hexagonal Hf3CoNi2Al3 (10-10) [P-62m, no. 189]; ML-DFT-r2SCAN; WF: 3.97 eV
trigonal AgGaPo2 (11-20) [P3m1, no. 156]; ML-DFT-r2SCAN; WF: 4.65 eV